Machine-learning estimates, not calculations

Crystal	Case	Functional	Remark	Result
wurtzite GaN	Fe_i defect directly beside Sc occupying one Ga site	ML-predicted HSE06	shallow levels aren't counted	transition level below conduction band (+1/0) 0.61 eV
β-SiC	Cl on C's site next to P on C's site	estimated HSE06	shallow levels aren't counted	+2/+1 transition level relative to the CBM (downward) 0.16 eV